These calculated values have been blurred a little, so none is exact.

The segregation energy (from the interior of AlAs) that approximate HSE assigns to the Fe-on-Al or Fe-on-Ga substitutional defect at the interface of AlAs on (001) GaAs (areal density 1.56 × 10¹⁴ cm⁻²) is 0.1 eV.
For reference, the approximate r2SCAN+rVV10 with HSE06 band edges electron barrier for the Li2O(111)–Al(111) interface is 4.2 eV.
Based on approximate HSE, the energy relative to the main interface site (as an interstitial, in the interior of In0.25Ga0.75As) for In0.25Ga0.75As on GaAs(001) with Cu incorporated interstitially at the interface (areal density 1.56 × 10¹⁴ cm⁻²) is estimated at about -0.1 eV.
For V_Nb-mediated Ta_Nb diffusion in bcc columbium (Im-3m, #229), the approximate r²SCAN vacancy formation energy is 2.99 eV.
Approximate r2SCAN+rVV10 with HSE06 band edges hole barrier for Pmmn RuB2(001) on P21/c ZrO2(110) (remark: this method failed a lab check: a barrier's change between two metals on one substrate): about 3.67 eV.
In this work, the transition level above valence band (-1/-2) for a complex of a Hf substitutional on La and H at an interstitial site (Hf_La–H_i) in hexagonal lanthanum sesquioxide (remark: a level of Hf_La–H_i(-1) may be missing; a level of Hf_La–H_i(-2) may be missing) at the approximate PBE0 level is about 5.9 eV.
The approximate HSE06 + SOC data give the hole barrier from the first layer into the second for an AlSb/In0.125Al0.875As0.375Sb0.625 heterostructure on a (001) GaSb substrate as about -0.1 eV.
Density functional theory with approximate r²SCAN puts the upper bound on the migration barrier (in all three dimensions) for V_O-mediated N_O diffusion in θ-aluminum(III) oxide (C2/m, #12, singly positive) at about 3.71 eV.
The value we adopt for the approximate HSE binding energy (positive if they attract) (Cl_O(+1) + S_O(0) → Cl_O–S_O(+1)) of Cl on O's site next to S on O's site in wurtzite ZnO (P63mc) is about 0.21 eV.
The approximate r2SCAN (VASP, relaxed, k points: 6) value of the segregation energy from the bulk for the gallium impurity occupying germanium site 3 in plane 5, surrounded by 1 Ge and 3 Si, at an amorphous Ti0.50(Si,Ge)0.50 contact on Si0.5Ge0.5 (sample 13) is about -0.05 eV.
